According to ML-r²SCAN, Ag2BiGaSe4 (I-4) has a shear modulus of 8.9 GPa. At the ML-r2SCAN+rVV10 level, indium gallium lanthanum bromide (InGaLaBr6) (P-31c) shows a hole mass of 1.23 m_e. According to ML-r2SCAN+rVV10 with HSE06 band edges, the Zr3O(0001)/Bi4Ge3O12(100) interface (remark: this method failed a lab check) has an electron barrier of 1.68 eV. According to ML-r²SCAN, BaInAl (C2/m) has a bulk modulus of 37.1 GPa. At the ML-HSE level, ordered K0.75Rb2Li0.25PdF5 (P1) shows an electronic permittivity of 2.17. At the ML-r²SCAN level, ordered Sr0.5Ca0.5CO3 (P321) shows an electronic permittivity by r2SCAN of 2.61. According to ML-HSE06 with spin–orbit coupling, the Mg0.8125Zn0.1875Te/CdTe heterojunction, pseudomorphic on Zn0.1875Mg0.8125Se0.25Te0.75(001) (remark: this method failed a lab check) has an electron barrier from the first layer into the second of -0.88 eV. According to ML-HSE06 with spin–orbit coupling, In0.25Al0.375Ga0.375As/MgSe0.9375Te0.0625 on GaAs(110) (remark: this method failed a lab check) has an electron barrier from the first layer into the second of 0.09 eV.